Approximate values from a learned model for materials that may not exist.

[ML-HSE06+SOC] SiGe (Ge content 84.375%)–SiGe (Ge content 46.875%) heterointerface, strained to Si₀.₅Ge₀.₅ (001) (remark: this method failed a lab check): hole barrier from the first layer into the second = 0.38 eV
[ML-HSE06+SOC] GaSb–InGaSb (In content 25%) heterointerface, strained to GaAs (001) (remark: this method failed a lab check): hole barrier from the first layer into the second = -0.09 eV
[ML-HSE06+SOC] In0.25Al0.75P/In0.1875Ga0.8125As on GaAs(001) (remark: this method failed a lab check): hole barrier from the first layer into the second = -0.91 eV
[ML-HSE06+SOC] AlAs–InAlAs (In content 81.25%) heterointerface, strained to InP (001) (remark: this method failed a lab check): hole barrier from the first layer into the second = -0.37 eV
[ML-HSE06+SOC] InGaSb (In content 37.5%)–Al₀.₅Ga₀.₅As₀.₉₃₇₅Sb₀.₀₆₂₅ heterointerface, strained to GaSb (001) (remark: this method failed a lab check): hole barrier from the first layer into the second = 0.58 eV
[ML-HSE06+SOC] In₀.₃₇₅Al₀.₁₈₇₅Ga₀.₄₃₇₅As–MgSeTe (Te content 6.25%) heterointerface, strained to InP (001) (remark: this method failed a lab check): hole barrier from the first layer into the second = 1.46 eV
[ML-HSE06+SOC] In₀.₁₂₅Al₀.₁₈₇₅Ga₀.₆₈₇₅P–AlGaAs (Al content 18.75%) heterointerface, strained to GaAs (001) (remark: this method failed a lab check): hole barrier from the first layer into the second = -0.34 eV
[ML-HSE06+SOC] Sn–GaAsSb (Sb content 68.75%) heterointerface, strained to Si (110) (remark: this method failed a lab check): hole barrier from the first layer into the second = -0.03 eV
[ML-HSE06+SOC] GeSn (Sn content 6.25%)–HgMgS (Hg content 37.5%) heterointerface, strained to In₀.₆₈₇₅Al₀.₃₁₂₅P (001) (remark: this method failed a lab check): hole barrier from the first layer into the second = 2.01 eV
[ML-HSE06+SOC] Al₀.₈₁₂₅Ga₀.₁₈₇₅As₀.₄₃₇₅P₀.₅₆₂₅–GaAsP (P content 18.75%) heterointerface, strained to AlP (001) (remark: this method failed a lab check): hole barrier from the first layer into the second = -0.75 eV
[ML-HSE06+SOC] InAsP (P content 43.75%)–GaAsSb (Sb content 81.25%) heterointerface, strained to InP (001) (remark: this method failed a lab check): hole barrier from the first layer into the second = -0.76 eV
[ML-HSE06+SOC] Zn0.875Cd0.125S/Zn0.1875Mg0.8125Se on ZnS0.875Se0.125(001) (remark: this method failed a lab check): hole barrier from the first layer into the second = -0.19 eV
[ML-HSE06+SOC] InGaP (In content 81.25%)–AlSb heterointerface, strained to GaSb (110) (remark: this method failed a lab check): hole barrier from the first layer into the second = -0.44 eV
[ML-HSE06+SOC] ZnCdSe (Zn content 56.25%)–InAlP (In content 62.5%) heterointerface, strained to InP (001) (remark: this method failed a lab check): hole barrier from the first layer into the second = -0.31 eV
[ML-HSE06+SOC] Al0.8125Ga0.1875As0.6875P0.3125/In0.125Al0.875As on GaAs(001) (remark: this method failed a lab check): hole barrier from the first layer into the second = -0.13 eV
[ML-HSE06+SOC] InGaAs (In content 31.25%)–Al₀.₄₃₇₅Ga₀.₅₆₂₅As₀.₄₃₇₅Sb₀.₅₆₂₅ heterointerface, strained to InAs₀.₉₃₇₅P₀.₀₆₂₅ (001) (remark: this method failed a lab check): hole barrier from the first layer into the second = -0.04 eV